Approximate values from a learned model for real and hypothetical materials (not calculations):

Within ML-DFT-r2SCAN, non-crystalline Ta13.5Ba10.3La6.8Ge5O64.3 (remark: a learned potential made the glass) is found to have a static relative permittivity of 16.
Within ML-DFT-r2SCAN, non-crystalline La33.9Zr5.1O61 (remark: a learned potential made the glass) is found to have a static relative permittivity of 27.
Within ML-DFT-r2SCAN, non-crystalline Al19.3Ti10.6Y8O62.1 (remark: a learned potential made the glass) is found to have a static relative permittivity of 15.
Within ML-DFT-r2SCAN, non-crystalline Nb22.7Zr5.1Al2.1O70.1 (remark: a learned potential made the glass) is found to have a static relative permittivity of 22.
amorphous As36Se31S25La8 was studied in ML-DFT-r2SCAN (remark: a learned potential made the glass), where its static relative permittivity equals 13.
Within ML-DFT-r2SCAN, amorphous Al69Na31 oxide (remark: a learned potential made the glass) is found to have a static relative permittivity of 8.
non-crystalline Si–Zr–O–N (30.5 at.% Si, 8.1 at.% Zr, 30.1 at.% O and 31.3 at.% N) was studied in ML-DFT-r2SCAN (remark: a learned potential made the glass), where its static relative permittivity equals 10.
Within ML-DFT-r2SCAN, non-crystalline Si–Al–O–N (29.1 at.% Si, 10.2 at.% Al, 34.6 at.% O and 26.1 at.% N) (remark: a learned potential made the glass) is found to have a static relative permittivity of 7.0.
amorphous Zr50Ti25S25 oxide was studied in ML-DFT-r2SCAN (remark: a learned potential made the glass), where its static relative permittivity equals 17.
Within ML-DFT-r2SCAN, non-crystalline Zn19.9Al9.1Sn6.2Ge6.2O58.5 (remark: a learned potential made the glass) is found to have a static relative permittivity of 12.
Within ML-DFT-r2SCAN, amorphous Si40Mg36Pb24 oxide (remark: a learned potential made the glass) is found to have a static relative permittivity of 10.
amorphous Mo70Ga30 oxide was studied in ML-DFT-r2SCAN (remark: a learned potential made the glass), where its static relative permittivity equals 10.